Surrogate-model predictions

Compound & Symmetry & System & Functional & Remark & Result \\
\hline
ceria (CeO2) & Fm-3m & C atom occupying an O site next to a vacant O site & estimated HSE06 & shallow levels aren't counted & E(+1/0) − E_VBM 2.39 eV \\
InGaZnO4 & P2/m & vacant O site paired with B on the In sublattice at nearest-neighbour distance, an ordered alloy & estimated HSE06 & shallow levels aren't counted & +2/0 thermodynamic level (from VBM) 2.89 eV \\
Hf0.5Zr0.5O2 in hafnia's polar orthorhombic form, with Hf and Zr in alternate (001) planes & - & La substituting for Hf next to W replacing a Zr atom & surrogate HSE06 & shallow levels aren't counted & +1/0 level relative to the VBM 3.3 eV \\
rock-salt MgO & - & nearest-neighbor pair of sodium substituting for magnesium and beryllium at a magnesium site & ML-HSE06 & shallow levels aren't counted & location of ε(0/-1) above the valence band edge 0.97 eV \\
ferroelectric orthorhombic HfO2 & - & one Sc atom in place of a host Hf atom as a nearest neighbour of Mo on the Hf sublattice & surrogate HSE06 & shallow levels aren't counted & position of the +1/0 level above the VBM 2.9 eV \\
rhombohedral LaAlO3 & - & Li on Al's site next to Si on Al's site & ML-estimated HSE06 & shallow levels aren't counted & energy of the +2/+1 transition above the valence band top 0.4 eV \\
C & Fd-3m & Lu_C-V_C pair & ML-predicted HSE06 & shallow levels aren't counted & energy of the -2/-3 transition above the valence band top 4.51 eV \\
low quartz (SiO2) & - & nearest-neighbour configuration of the N-on-O substitution and O on the Si sublattice & surrogate HSE06 & shallow levels aren't counted & transition level above valence band (+2/+1) 0.18 eV \\
SiGe, ordered as zinc blende (the real alloy is random) & - & Sn at a Ge site paired with a C atom at an interstitial site & estimated HSE06 & shallow levels aren't counted & location of ε(0/-1) above the valence band edge 0.92 eV \\
β-Ga2O3 & - & Cl on O's site next to Se on O's site & estimated HSE06 & shallow levels aren't counted & +3/+1 level relative to the VBM 1.2 eV \\
diamond cubic Si & Fd-3m & strontium atom occupying a silicon site beside substitutional phosphorus on the silicon sublattice & ML-HSE06 & shallow levels aren't counted & position of the +1/0 level above the VBM 0.5 eV \\
4H-SiC & - & Al on Si's site next to Te on Si's site & surrogate HSE06 & shallow levels aren't counted & E(0/-1) − E_VBM 2.7 eV \\
rutile GeO2 & - & substitutional Ag on the Ge sublattice next to Ca in place of one Ge atom & ML-predicted HSE06 & shallow levels aren't counted & thermodynamic -4/-5 level above the valence band 2.92 eV \\
wurtzite AlN & P63mc & P atom occupying a N site beside C replacing a N atom & ML-HSE06 & shallow levels aren't counted & transition level above valence band (+1/0) 1.66 eV \\
zinc-blende GaAs & F-43m & vacancy of As next to interstitial Co & estimated HSE06 & shallow levels aren't counted & (+2/0) level measured from the valence band maximum 0.36 eV \\
zircon-type hafnium(IV) silicate & - & pair made of an O vacancy and interstitial vanadium & ML-predicted HSE06 & shallow levels aren't counted & (+1/0) donor level above the valence band 4.8 eV \\